Properties predicted by machine learning for known or invented materials (not simulated directly).

ML-HSE run on SrN2F2 in Cm finished: predicted band gap = 7.72 eV
ML-r2SCAN+rVV10 run on HCl in P2_1/c finished: hole mass = 3.01 m_e
ML-r²SCAN run on TaNbSi2N6 in P2_1/c (remark: without LO-TO splitting) finished: highest zone-center phonon = 1022 cm⁻¹
ML-r2SCAN with HSE06 band edges run on Y2SiO5 in P21/c, Zr on Y's site (remark: further charges may be stable) finished: transition level above valence band (0/-1) = 5.86 eV
ML-r2SCAN, quasi-harmonic to first order run on Si12IrOsRu11W in Pmmm finished: mean linear thermal expansion at 300 K by r2SCAN = 7.3 10⁻⁶/K
ML-r2SCAN+rVV10 with HSE06 band edges run on TaP(101)/Te(10-10) Schottky contact (remark: this method failed a lab check) finished: electron barrier = 0.36 eV
ML-HSE run on copper scandium oxide (CuScO2) in P6_3/mmc, point defect H(i) (remark: further charges may be stable) finished: transition level above valence band (0/-1) = 2.05 eV
ML-r²SCAN run on ZrAs on N-terminated diamond(111) finished: interface energy = 4.24 J/m²
ML-r2SCAN+rVV10 run on amorphous La56B44 oxide (remark: a learned potential made the glass) finished: formation energy = -3.35 eV/atom
ML-r2SCAN+rVV10 run on NbOF3 in P-1 finished: shear modulus = 17.6 GPa
ML-r2SCAN+rVV10 run on a-Zn0.58W0.24Ga0.18O1.57 (remark: a learned potential made the glass) finished: density = 5.84 g/cm³
ML-DD-RSH-CAM run on Zr3O3N2 in Cm, point defect Nb(Zr) (remark: further charges may be stable) finished: transition level above valence band (0/-1) = 3.80 eV
ML-r²SCAN run on amorphous SiO2/HfO2 with an oxide layer of 75% La and 25% Tc (remark: a learned potential made the glass; this method failed a lab check; the HfO2 is largely crystalline) finished: threshold shift = -0.533 V
ML-r2SCAN+rVV10 run on C15H14N2O2 in P-1 finished: shear modulus = 5.6 GPa
ML-r2SCAN+rVV10 run on amorphous N91P9 oxynitride with 67% N (remark: a learned potential made the glass) finished: Young's modulus = 36.6 GPa
ML-GGA-PBEsol run on intermetallic Sc8Cu7Ag8W in Cmcm finished: phonon-limited resistivity at 300 K = 45.4 μΩ cm
ML-r²SCAN run on calcium zinc selenide (Ca7ZnSe8) in P6_3/mmc, (30-31)-oriented surface finished: ionization energy = 4.80 eV
ML-r2SCAN and r2SCAN+rVV10 run on TaSbF10 in P-1 finished: static dielectric constant = 4.98
ML-r2SCAN+rVV10 run on a-As4Se81Si10Te5 (remark: a learned potential made the glass) finished: Young's modulus = 12.3 GPa
ML-r2SCAN+rVV10 run on RbTl2VCl6 in R-3 finished: bulk modulus = 21.6 GPa
ML-r2SCAN+rVV10 run on ThN(100)/c-BN(100) (remark: this method failed a lab check) finished: work of separation = 3.18 J/m²
ML-r²SCAN run on Ag2BaSiSe4(010) in Pc finished: ionization energy = 5.31 eV
ML-RPBE run on V6CoSi8Ir(001) in Pmmm finished: adsorption energy of C by RPBE = 2.07 eV
ML-r²SCAN run on intermetallic La2PtPdAu in P2_1/m finished: plasma frequency = 3.02 eV
ML-r2SCAN with HSE06 band edges run on BaSr2AlO4F in I4/mcm, O vacancy (remark: further charges may be stable) finished: transition level above valence band (0/-1) = 6.00 eV
ML-GGA-PBEsol run on Li8Sc6Fe9Co2As12 in P4/n finished: shear modulus = 64 GPa
ML-HSE run on BaBrCl in P4/nmm finished: predicted band gap = 5.84 eV
ML-r²SCAN run on titanium iron germanide (TiFeGe) in Pnma, single Ti ↔ Ge site swap, charge: 0 finished: energy to exchange two nearby atoms = 2.80 eV
ML-HSE run on Ba7Mg7Al12Sn2O36(11-20) in R-3, from the bulk band edges finished: ionization energy = 5.84 eV
ML-HSE run on a-Si0.62Al0.18Mg0.18Ti0.02O1.73 (remark: a learned potential made the glass) finished: predicted gap with tail states = 4.99 eV
ML-HSE run on palladium tin selenide (PdSnSe4) in Cc finished: predicted band gap = 0.62 eV
ML-r2SCAN+rVV10 run on a-In0.4Sn0.35Mg0.17Zn0.08O1.55 (remark: a learned potential made the glass) finished: density = 6.25 g/cm³